Machine-learning estimates, not calculations

When the Mn–Fe complex (Mn_i–Fe_i) in monoclinic HfO2 (space group P21/c) is calculated with estimated HSE06 hybrid DFT, the binding energy for Fe_i³⁺ + Mn_i³⁺ -> (Fe_i-Mn_i)⁶⁺ (positive = bound) is -1.47 eV.
When Sc on Si's site next to interstitial Ni in 3C-SiC (space group F-43m) is calculated with surrogate HSE06 hybrid DFT, the binding energy for Sc_Si⁻ + Ni_i⁺ -> (Sc_Si-Ni_i)⁰ (positive = bound) is 1.09 eV.
When the Co–N complex (Co_i–N_O) in alpha-Al2O3 (space group R-3c) is calculated with estimated HSE06 hybrid DFT, the binding energy for neutral pair from neutral constituents (positive = bound) is 4.78 eV.